V6Ag (R-3) by ML-r²SCAN → reflectance (dip in reflectance) 52.7 %
In3P2 (Pmmn) by ML-r²SCAN → reflectance (dip in reflectance) 43.0 %
SrTiNbCo2 (Pmm2) by ML-r²SCAN → reflectance (dip in reflectance) 49.5 %
BaIr2Zn2Te (P4/mmm) by ML-r²SCAN → reflectance (dip in reflectance) 37.1 %
Ag4Ni3Rh (P4/mmm) by ML-r²SCAN → reflectance (dip in reflectance) 53.6 %
TlTa6Sb8 (P-3) by ML-r²SCAN → reflectance (dip in reflectance) 42.8 %
La3Mg4Rh4 (Immm) by ML-r²SCAN → reflectance (dip in reflectance) 55.1 %
Ni2RhPt3 (P4/mmm) by ML-r²SCAN → reflectance (dip in reflectance) 66.5 %
Sc2MgPt5 (Pbam) by ML-r²SCAN → reflectance (dip in reflectance) 56.5 %
ordered Sr0.25Ca0.75Zn2 (R3m) by ML-r²SCAN → reflectance (dip in reflectance) 63.5 %
La2V2Ge3 (C2/m) by ML-r²SCAN → reflectance (dip in reflectance) 44.4 %
In4GaSn4HgTe8 (I-42m) by ML-r²SCAN+rVV10 → reflectance (dip in reflectance) 45.6 %
CaPd (Pnnm) by ML-r²SCAN+rVV10 → reflectance (dip in reflectance) 38.4 %
Ba2Zn2Ga3 (C2/m) by ML-r²SCAN → reflectance (dip in reflectance) 45.8 %
Ni9Ge4As2Se4S2 (C2/m) by ML-r²SCAN → reflectance (dip in reflectance) 46.4 %
Sr2Zr5O9 (P4/mmm) by ML-r²SCAN → reflectance (dip in reflectance) 14.1 %
LaRu2Ga2C (P4/mmm) by ML-r²SCAN → reflectance (dip in reflectance) 41.3 %
La2Y14Al32Zn8In3Cu21 (Pmmm) by ML-r²SCAN → reflectance (dip in reflectance) 52.9 %
ScMg2Au9 (P4/mmm) by ML-r²SCAN → reflectance (dip in reflectance) 51.5 %
Ir5Ge2 (R-3m) by ML-r²SCAN → reflectance (dip in reflectance) 54.0 %
Mg3Cu4Zn2 (C2/m) by ML-r²SCAN → reflectance (dip in reflectance) 61.6 %
MgRh3Al2 (P4/mmm) by ML-r²SCAN → reflectance (dip in reflectance) 45.7 %
Ba6Nd3B4W6 (C2/m) by ML-r²SCAN → reflectance (dip in reflectance) 40.6 %
BaIrNiAs (P4/nmm) by ML-r²SCAN → reflectance (dip in reflectance) 34.4 %
Sr4Ca12Ti12O39 (Pm-3m) by ML-r²SCAN+U → reflectance (dip in reflectance) 5.9 %
HfCoTe8Ir4 (R-3) by ML-r²SCAN → reflectance (dip in reflectance) 42.1 %
BaHg8 (C2/m) by ML-r²SCAN → reflectance (dip in reflectance) 55.5 %
CaMg2AlSi (Imm2) by ML-r²SCAN → reflectance (dip in reflectance) 49.0 %
HfNiPdIn (F-43m) by ML-r²SCAN → reflectance (dip in reflectance) 36.5 %
BaIrZnAl2 (P4/mmm) by ML-r²SCAN → reflectance (dip in reflectance) 38.6 %
NiPdCuSi (I-4m2) by ML-r²SCAN → reflectance (dip in reflectance) 45.8 %
Ga2Fe3Ru (P6_3/mmc) by ML-r²SCAN → reflectance (dip in reflectance) 50.0 %